Approximate values from a learned model (not first-principles results):

formula; functional; remark; dielectric constant κ (static)
La0.49Hf0.29Zr0.18Si0.04O1.755 glass; ML-r2SCAN; a learned potential made the glass; 23
HfYOxNy glass (Hf:Y = 56:44, O:N = 74:26); ML-r2SCAN; a learned potential made the glass; 21
amorphous As12S88; ML-r2SCAN; a learned potential made the glass; 5.4
amorphous Si58Co23Ti17Ge2 oxide; ML-r2SCAN; a learned potential made the glass; 6.5
Hf0.68La0.18Nb0.14O1.98 glass; ML-r2SCAN; a learned potential made the glass; 21
amorphous Ti81Lu19 oxide; ML-r2SCAN; a learned potential made the glass; 27
Ge0.24Te0.27Se0.3S0.19 glass; ML-r2SCAN; a learned potential made the glass; 11
Si0.92Li0.08O1.88 glass; ML-r2SCAN; a learned potential made the glass; 4.2